Approximate values from a learned model for possibly hypothetical materials.

## Pb₉O₂F₁₄ (P-3)
ML-r2SCAN+rVV10 results
predicted E_gap: 3.95 eV